ZrO2-terminated barium zirconate (001)/ruthenium(0001) interface
functional: ML-r²SCAN+rVV10 with HSE06 band edges
Schottky barrier height for electrons: 1.79 eV

amorphous Si0.78Sr0.11B0.11O0.581N0.836
functional: ML-r²SCAN+rVV10
remark: a learned potential made the glass
energy of formation from the elements: -1.80 eV per atom